Machine-learning estimates for known or invented materials:

a Fe$_3$Zn gate electrode on ZrO$_2$ was studied in ML-DFT (r2SCAN) (remark: a learned potential made the glass; this method failed a lab check), where its EWF equals 4.1 eV.

a Rh$_3$Ta gate electrode on SiO$_2$ was studied in ML-DFT (r2SCAN) (remark: a learned potential made the glass; this method failed a lab check), where its EWF equals 4.4 eV.

Within ML-DFT (r2SCAN), a Sb$_3$Pb gate electrode on HfO$_2$ (remark: a learned potential made the glass; this method failed a lab check) is found to have an EWF of 4.4 eV.

Within ML-DFT (r2SCAN), a PtNb gate electrode on ZrO$_2$ (remark: a learned potential made the glass; this method failed a lab check) is found to have an EWF of 4.2 eV.

a crystalline Ti$_3$HfC$_4$ gate electrode on Al$_2$O$_3$ was studied in ML-DFT (r2SCAN) (remark: a learned potential made the glass; this method failed a lab check), where its EWF equals 4.7 eV.

crystalline ScW on amorphous Al2O3 with 7 O/nm² between them was studied in ML-DFT (r2SCAN) (remark: a learned potential made the glass; this method failed a lab check), where its EWF equals 3.3 eV.

a crystalline AgIr gate electrode on HfO$_2$ was studied in ML-DFT (r2SCAN) (remark: a learned potential made the glass; this method failed a lab check), where its EWF equals 4.6 eV.

an Al$_3$Pt gate electrode on Al$_2$O$_3$ was studied in ML-DFT (r2SCAN) (remark: a learned potential made the glass; this method failed a lab check), where its EWF equals 3.7 eV.

Within ML-DFT (r2SCAN), a largely disordered HfRu gate electrode on HfSiO$_4$, interfacial oxygen 7 nm⁻² (remark: a learned potential made the glass; this method failed a lab check) is found to have an EWF of 4.3 eV.

a HfNb gate electrode on SiO$_2$ was studied in ML-DFT (r2SCAN) (remark: a learned potential made the glass; this method failed a lab check), where its EWF equals 3.8 eV.

a crystalline HfMoC$_2$ gate electrode on HfO$_2$ was studied in ML-DFT (r2SCAN) (remark: a learned potential made the glass; this method failed a lab check), where its EWF equals 4.1 eV.

Within ML-DFT (r2SCAN), a crystalline Ru$_3$CrN$_4$ gate electrode on Al$_2$O$_3$ (remark: a learned potential made the glass; this method failed a lab check) is found to have an EWF of 4.3 eV.

Within ML-DFT (r2SCAN), Mo3Y on amorphous ZrO2 with 4.5 O/nm² between them (remark: a learned potential made the glass; this method failed a lab check) is found to have an EWF of 3.6 eV.

Within ML-DFT (r2SCAN), a W$_3$Hf gate electrode on HfO$_2$, interfacial oxygen 4.5 nm⁻² (remark: a learned potential made the glass; this method failed a lab check) is found to have an EWF of 3.9 eV.

Within ML-DFT (r2SCAN), NbPt on amorphous HfO2 with 4.5 O/nm² between them (remark: a learned potential made the glass; this method failed a lab check) is found to have an EWF of 4.4 eV.

a Cr$_3$Sn gate electrode on ZrO$_2$ was studied in ML-DFT (r2SCAN) (remark: a learned potential made the glass; this method failed a lab check), where its EWF equals 4.2 eV.

a crystalline PtRe gate electrode on SiO$_2$ was studied in ML-DFT (r2SCAN) (remark: a learned potential made the glass; this method failed a lab check), where its EWF equals 5.0 eV.

Within ML-DFT (r2SCAN), crystalline Mo3HfC4 on amorphous HfO2 (remark: a learned potential made the glass; this method failed a lab check) is found to have an EWF of 4.2 eV.

Within ML-DFT (r2SCAN), RePt on amorphous ZrO2 (remark: a learned potential made the glass; this method failed a lab check) is found to have an EWF of 4.6 eV.

Within ML-DFT (r2SCAN), Mo3In on amorphous ZrO2 (remark: a learned potential made the glass; this method failed a lab check) is found to have an EWF of 4.1 eV.

Within ML-DFT (r2SCAN), CaHf on amorphous HfSiO4 (remark: a learned potential made the glass; this method failed a lab check) is found to have an EWF of 3.7 eV.

Within ML-DFT (r2SCAN), a crystalline NbWC$_2$ gate electrode on HfO$_2$ (remark: a learned potential made the glass; this method failed a lab check) is found to have an EWF of 4.2 eV.

Zr3Hf on amorphous Al2O3 was studied in ML-DFT (r2SCAN) (remark: a learned potential made the glass; this method failed a lab check), where its EWF equals 3.7 eV.

a Hf$_3$Nb gate electrode on Al$_2$O$_3$ was studied in ML-DFT (r2SCAN) (remark: a learned potential made the glass; this method failed a lab check), where its EWF equals 3.7 eV.